Formula	Symmetry	System	Theory	Result
Mn8Co3Si	P4/mmm, No. 123	-	ML-r2SCAN	ΔHf -0.16 eV atom⁻¹
Zn3MnS4	P-43m, No. 215	migration of the S interstitial, path: the easiest	ML-r²SCAN+rVV10 on a learned potential's paths	diffusion barrier 0.54 eV